Formula	Symmetry	Case	Theory	Result
C₁₀H₁₁Bi₃O₂	P1̄, triclinic	-	ML-r2SCAN+rVV10	effective mass of electrons 1.60 mₑ
(2 1 0)-oriented SrEr₂BeO₅ surface	Pna2₁, orthorhombic	-	ML-r2SCAN	γ_surf 1.33 J/m2
PdSnSe₂	Pmn2₁, orthorhombic	-	ML-r2SCAN+rVV10	formation energy per atom -0.44 eV/atom
Na₅H₇S₄O₁₈	P1̄, triclinic	at a temperature of 300 K	ML-r2SCAN	lattice thermal conductivity without isotope scattering 1.04 W/mK